Machine-learning estimates, not calculations

Q: What does surrogate r²SCAN+rVV10 give for I4/m Hf5Te4(110) on P-421c Pd4Se(110)?
A: The interface separation energy is 2.53 J/m^2.

Q: What does surrogate r²SCAN+rVV10 give for R-3m Bi(01-12) on Pnma Ni2Si(100)?
A: The interface separation energy is 2.02 J/m^2.

Task: estimate the surrogate r²SCAN+rVV10 result for Pm-3m Ni3Si(110) on Pm-3m FeNi3(100).
Answer: interface separation energy 5.09 J/m^2

Task: estimate the surrogate r²SCAN+rVV10 result for a Gd<sub>2</sub>BiO<sub>2</sub>(103) [I4/mmm]/Bi(0001) [R-3m] junction.
Answer: interface separation energy 0.55 J/m^2

Q: What does surrogate r²SCAN+rVV10 give for a CdBr<sub>2</sub>(0001) [P6<sub>3</sub>mc] [4H polytype]/AlInAs<sub>2</sub>(100) [P-4m2] [zincblende (110)] junction?
A: The interface separation energy is 0.18 J/m^2.

Task: estimate the surrogate r²SCAN+rVV10 result for the HfSiO<sub>4</sub>(101)/La(111) interface (remark: this method failed a lab check: a work of adhesion's change between two substrates).
Answer: work of interfacial separation per unit area 1.89 J/m^2

Task: estimate the surrogate r²SCAN+rVV10 result for a ScB<sub>2</sub>(10-11) [P6/mmm]/Ho(0001) [P6<sub>3</sub>/mmc] junction.
Answer: interface separation energy 2.98 J/m^2

Task: estimate the surrogate r²SCAN+rVV10 result for a SrMg<sub>2</sub>N<sub>2</sub>(0001) [P-3m1]/AlN(0001)A [P6<sub>3</sub>mc] junction.
Answer: interface separation energy 2.39 J/m^2